{"compound": "BaTi0.5Ge0.5O3/PbHf0.5Ti0.5O3 on AgNbO3(001)", "method": "an ML model of a dielectric-dependent hybrid with spin–orbit coupling", "remark": "this method failed a lab check", "hole barrier from the first layer into the second [eV]": -1.0}
{"compound": "ordered Rb₀.₅Na₃.₅MnO₃", "space_group": "C2/m", "method": "ML-r²SCAN+U", "remark": "without LO-TO splitting", "top optical phonon [cm-1]": 558}
{"compound": "Ni₂Rh₃Ca₂B₄", "space_group": "Fmmm", "method": "ML-r2SCAN", "bulk modulus [GPa]": 169}
{"compound": "CsK2", "space_group": "Fd-3m", "system": "(331) surface", "method": "ML-r²SCAN+rVV10", "surface energy [J/m2]": 0.1}
{"compound": "K8ScIn3S10", "space_group": "Immm", "method": "ML-r²SCAN+rVV10", "shear modulus [GPa]": 15}
{"compound": "Y₄Sb₃", "space_group": "R-3m", "system": "antimony–yttrium anti-site defect pair, charge: 0", "method": "ML-r2SCAN", "energy to exchange two nearby atoms [eV]": 5.0}
{"compound": "Sc₂BaS₄", "space_group": "Fd-3m", "system": "temperature: 300", "method": "ML-r2SCAN", "mean lattice thermal conductivity with one isotope of each element at 300 K by the Boltzmann equation in r2SCAN [W/(m K)]": 2.9}
{"compound": "NbBaSbO₆", "space_group": "P-31c", "system": "Ce_Ba", "method": "ML-DD-RSH-CAM", "remark": "further charges may be stable", "transition level above valence band (+1/0) [eV]": 5.0}
{"compound": "Sn₃Ti₄Hf₂C₃", "space_group": "C2/c", "method": "ML-r2SCAN", "energy of formation [eV/atom]": -0.8}
{"compound": "amorphous Sc0.7Al0.3O1.5 on 4H-SiC", "method": "ML-r²SCAN with hybrid band edges", "remark": "a learned potential made the glass; this method failed a lab check", "electron barrier [eV]": 0.9}
{"compound": "ScBi₃Te₆", "space_group": "R-3", "system": "(11-20) surface plane", "method": "ML-r²SCAN+rVV10", "ionization energy [eV]": 5.1}
{"compound": "Mn3OF5", "space_group": "Pbca", "method": "ML-r2SCAN", "mean electron mass [m_e]": 4}